Learned estimates of DFT results for real and hypothetical materials (not calculations).

## I-42d SiO2(110) on Fm-3m LiI(110)
ML-r²SCAN+rVV10 results
remark: this method failed a lab check
separation work: 1.22 J/m^2

## Zr3H2Te2 in I41/acd, (112) surface
ML-r²SCAN results
γ_surf: 0.70 J/m^2